Surrogate-model predictions.

ML-hybrid DFT (HSE06) run on triclinic Sr₂HoWS₆ [P-1] (remark: 4f levels left out) finished: predicted band gap = 0.71 eV
ML-hybrid DFT (HSE06) run on FeGe8H12C8N8 [C2/c] finished: predicted band gap = 3.04 eV